Estimated by a model fitted to DFT

ML-estimated HSE06 predicts that the F-on-Si substitution in the first coordination shell of P on the Si sublattice in 4H-SiC has a charge-neutral pair binding energy of 2.15 eV.

ML-estimated HSE06 gives the Cl_O-V_O pair in rutile SnO2 [P42/mnm] an energy gain upon Cl_O(+1) + v_O(0) → Cl_O–v_O(+1) of 0.42 eV.

ML-HSE06 gives the K_i-K_i complex in low quartz (SiO2) a stabilization energy of the pair in K_i(-1) + K_i(+1) → K_i–K_i(0) of 2.11 eV.

ML-predicted r2SCAN predicts that S in interstitial configuration in the -2 charge state in Cu2O (cuprite) has an energy barrier for diffusion (excluding formation) of 0.37 eV.

surrogate r2SCAN predicts that vacancy-assisted In on Ge sites (with V_Ge) [-5] in rutile GeO2 has a diffusion barrier of 2.51 eV.

surrogate HSE06 gives Sn on Hf's site next to interstitial Be in monoclinic HfO2 a reaction energy gain for Sn_Hf(-2) + Be_i(0) → Sn_Hf–Be_i(-2) of 0.55 eV.

surrogate HSE06 predicts that N occupying one As site next to Li substituting for Ga in zinc-blende GaAs has a binding energy for all-neutral constituents of 0.67 eV.

surrogate HSE06 predicts that a Fe_i interstitial beside Sc substituting for Al in wurtzite AlN (remark: shallow levels aren't counted) has a ε(+1/0) above the valence band maximum of 3.28 eV.

surrogate HSE06 gives Lu occupying one Ga site and the As-on-Ga substitution side by side in wurtzite GaN [P63mc] a binding energy (positive if they attract) (Fermi level at mid-gap) of 0.16 eV.

ML-HSE06 gives Fe substituting for Ge and a single S atom replacing Ge on neighbouring sites in diamond-cubic Ge [Fd-3m] (remark: shallow levels aren't counted) a depth of the +1/0 level below the CBM of 0.41 eV.

ML-HSE06 predicts that Cu at an Al site next to Ga replacing an O atom in α-Al2O3 has a complex binding energy with E_F at the conduction band's bottom of -0.84 eV.

ML-estimated HSE06 predicts that Se occupying one O site directly beside W on the Zr sublattice in monoclinic ZrO2 [P21/c] (remark: shallow levels aren't counted) has a ε(-1/-2) above the valence band maximum of 5.01 eV.

ML-estimated HSE06 gives a complex of substitutional K on the Ga sublattice and Si on the Ga site in β-Ga2O3 a stabilization energy of the pair in K_Ga(+1) + Si_Ga(+1) → K_Ga–Si_Ga(+2) of 0.3 eV.

ML-predicted HSE06 gives the Ag_Zn-Co_i pair in wurtzite ZnO [P63mc] a pair binding energy at total charge +2 of 1.2 eV.

ML-estimated HSE06 gives Zn at a site normally held by Ga and one Sn atom in place of a host Zn atom side by side in crystalline InGaZnO4, with Ga and Zn ordered in rows a binding energy when E_F lies at mid-gap of 0.81 eV.

estimated HSE06 gives Al replacing a Ti atom next to Y in place of one Ti atom in tetragonal SrTiO3 a binding energy (attraction positive) for Al_Ti(-1) + Y_Ti(-1) → Al_Ti–Y_Ti(-2) of -0.11 eV.